Estimated by a model fitted to DFT

Within ML-r2SCAN+rVV10, YGe(001) on a hexagonal Si3N4(10-10) substrate (remark: this method failed a lab check: work of separation) is found to have a work of separation of 2.28 J/m².

NiSb2(101) on a hexagonal La(0001) substrate was studied in ML-r2SCAN+rVV10, where its work of separation equals 2.53 J/m².

SrS2(001) on a MnO(100) substrate was studied in ML-r2SCAN+rVV10, where its work of separation equals 0.74 J/m².

Within ML-r2SCAN+rVV10, Ba2ZrS4(101) on a rhombohedral Al2O3(11-23) substrate is found to have a work of separation of 1.42 J/m².

Within ML-r2SCAN+rVV10, MgCu2(100) on a Ta2Si(101) substrate is found to have a work of separation of 3.19 J/m².

P63/mmc Ti3SiC2(0001) on P63mc CdBr2(0001) [4H polytype] was studied in ML-r2SCAN+rVV10 (remark: this method failed a lab check: work of separation), where its work of separation equals 1.89 J/m².

P42/nmc HfO2(001) on Fm-3m Cs2TeCl6(110) was studied in ML-r2SCAN+rVV10, where its work of separation equals 0.44 J/m².

Within ML-r2SCAN+rVV10, SnS2(0001) on an YI3(0001) substrate is found to have a work of separation of 0.2 J/m².

Within ML-r2SCAN+rVV10, FePd(101) on an InVO4(010) substrate (remark: this method failed a lab check: work of separation) is found to have a work of separation of 1.54 J/m².

Within ML-r2SCAN+rVV10, R-3 CaMgC2O6(10-11) on R-3c Cr2O3(01-12) is found to have a work of separation of 1.1 J/m².

CsH(100) on a SnS2(0001) substrate was studied in ML-r2SCAN+rVV10, where its work of separation equals 0.34 J/m².

Within ML-r2SCAN+rVV10, CaMg2Sb2(0001) on a Si(111) substrate is found to have a work of separation of 1.54 J/m².

Within ML-r2SCAN+rVV10, Ta2O5(110) on a LiBr(100) substrate is found to have a work of separation of 0.62 J/m².

Fe4N(111) on a TaB2(0001) substrate was studied in ML-r2SCAN+rVV10, where its work of separation equals 5.13 J/m².

a film of Zr(0001) on MgB-terminated aluminium diboride-type MgB2(10−14) was studied in ML-r2SCAN+rVV10 (remark: this method has passed no lab check, and failed one on pairs that react), where its work of separation equals 3.7 J/m².

Within ML-r2SCAN+rVV10, Na(100) on a Cu(100) substrate is found to have a work of separation of 1.16 J/m².

Within ML-r2SCAN+rVV10, Ni(111) on ThO2(110) (fluorite structure) (remark: this method failed a lab check: a work of adhesion's change between two substrates) is found to have a work of separation of 1.3 J/m².

Within ML-r2SCAN+rVV10, Nb3Ge(110) on a NbAs(103) substrate is found to have a work of separation of 3.35 J/m².

ScPd3(111) on an Ac(100) substrate was studied in ML-r2SCAN+rVV10, where its work of separation equals 2.71 J/m².

CaHCl(001) on a WO3(001) substrate was studied in ML-r2SCAN+rVV10, where its work of separation equals 0.51 J/m².

LuNiSb(110) on a CuGaTe2(110) substrate was studied in ML-r2SCAN+rVV10, where its work of separation equals 1.81 J/m².

Within ML-r2SCAN+rVV10, Fm-3m Ar(100) on R-3c Ga2O3(0001) is found to have a work of separation of 0.2 J/m².

BaTe2(101) on a GeS(100) substrate was studied in ML-r2SCAN+rVV10, where its work of separation equals 0.42 J/m².

Ag2F(10-10) on an Al(100) substrate was studied in ML-r2SCAN+rVV10, where its work of separation equals 2.39 J/m².